{"formula": "Lu₂ScCr₆Sb₉", "sg": "R3̄, no. 148", "xc": "ML-HSE06 hybrid DFT", "estimated band gap [eV]": 0.00}
{"formula": "Si₁₋ₓGeₓ (x = 0.34375)/Si₁₋ₓGeₓ (x = 0.03125) heterojunction, coherently strained to (110)-oriented Ge", "xc": "ML-HSE06+SOC", "remark": "this method failed a lab check", "electron barrier from the first layer into the second [eV]": -0.20}